Surrogate-model predictions

estimated r2SCAN+rVV10 predicts that Au(100) (Fm-3m)/Cu(110) (Fm-3m) has a work of separation of 2.91 J/m². estimated r2SCAN+rVV10 gives ZrNi3(10-10) (P6_3/mmc)/ScGe(111) (Cmcm) a work of separation of 3.27 J/m². estimated r2SCAN+rVV10 predicts that Zr5Ge3(10-10) (P6_3/mcm)/Mo2GaC(0001) (P6_3/mmc) has a work of separation of 4.64 J/m². estimated r2SCAN+rVV10 gives P21/m ZrTe3(10-1) on Fm-3m Fe3Al(110) a work of separation of 1.91 J/m². estimated r2SCAN+rVV10 predicts that YPO4(110) (I4_1/amd)/Ag2SO4(001) (Fddd) has a work of separation of 0.98 J/m². estimated r2SCAN+rVV10 gives the interface between Zn(0001) and Ta2O5(110) (B-type pentoxide type) (remark: this method failed a lab check: a work of adhesion's change between two substrates) a work of separation of 0.69 J/m². estimated r2SCAN+rVV10 gives Imm2 Cu2GeTe3(010) on R-3m CuAlO2(01-12) (remark: this method failed a lab check: work of separation) a work of separation of 0.64 J/m². estimated r2SCAN+rVV10 predicts that C2/c Li3TaO4(001) on P42/mnm GeO2(110) has a work of separation of 1.43 J/m². estimated r2SCAN+rVV10 predicts that Ag2F(01-11) (P-3m1)/Cu2SnTe3(121) (Imm2) has a work of separation of 0.9 J/m². estimated r2SCAN+rVV10 predicts that W5Si3(100) (I4/mcm)/Nb2C(100) (Pnma) has a work of separation of 3.31 J/m². estimated r2SCAN+rVV10 predicts that Fd-3m ScNi2(100) on P6/mmm YB2(10-11) has a work of separation of 3.43 J/m². estimated r2SCAN+rVV10 predicts that Fm-3m Au(111) on Pnnm RuP2(010) (remark: this method failed a lab check: work of separation) has a work of separation of 2.1 J/m².